Estimates from a network trained on simulations for possibly hypothetical materials.

Calculations on the (01-15) surface of Ca2Th4P5 (R-3m) with ML-RPBE yield an adsorption energy of OOH calculated with the RPBE functional of 1.6 eV.
Calculations on a (131)-oriented surface of orthorhombic Ni5Pt6Ga (Cmmm) with ML-RPBE yield an O adsorption energy (RPBE) of 0.6 eV.